Within ML-r²SCAN+rVV10, V$_3$CrCu$_2$S$_8$ (R$\bar{3}$m, #166) is found to have an estimated energy gap of 0.00 eV.

Ti4Fe6SnGe3C4 (P4mm) was studied in ML-r2SCAN meta-GGA, where its estimated energy gap equals 0.00 eV.